ML estimates

With ML-r2SCAN, we obtain for Ta and Ti on each other's sites in Ta8TiHg [P422] (charge: 0) a formation energy of a pair of neighbouring anti-site defects of -0.2 eV.
With ML-r2SCAN, we obtain for Zn/Sb site exchange in ordered ZnSnSb₁.₅P₀.₅ [C2] (charge: 0) a formation energy of a pair of neighbouring anti-site defects of 1.6 eV.